Q: What does ML-r²SCAN give for amorphous Ta85Y13Al2 oxide (remark: a learned potential made the glass)?
A: The zero-frequency dielectric constant is 18.4.

Q: What does ML-r2SCAN+rVV10 with HSE06 band edges give for cubic ZrO2(110) on an orthorhombic CaI2(100) substrate?
A: The band offset VBM(ZrO2) − VBM(CaI2) is 0.19 eV.

Task: estimate the ML-r2SCAN+rVV10 result for the Mo4Zn2N(100) surface (Fd-3m).
Answer: γ_surf 2.82 J/m^2

Task: estimate the ML-r2SCAN+rVV10 with HSE06 band edges result for cubic GaN(110) covered by CsCl-type NdZn(100) (remark: this method failed a lab check; 4f levels left out).
Answer: electron barrier height 0.96 eV